Estimates from a network trained on simulations for known or invented materials.

formula & symmetry & method & result \\
\hline
monoclinic Ag$_{2}$C$_{2}$O$_{4}$ & P2$_{1}$/c & ML-HSE06, on the structure from r2SCAN & optical dielectric constant ε$_{∞}$ calculated with HSE06 3.40 \\
tetragonal strontium tin phosphide Sr$_{4}$SnP$_{4}$ & P4$_{2}$/nmc & ML-r2SCAN and r2SCAN+rVV10 & ε$_{∞}$ 7.58 \\
monoclinic gadolinium ruthenium oxide GdRuO$_{4}$ & P2$_{1}$/c & ML-r2SCAN and HSE06 & ε$_{∞}$ 7.02 \\
Rb5Y4Si4O16Br & I-4 & ML-r²SCAN & ε$_{∞}$ 3.08 \\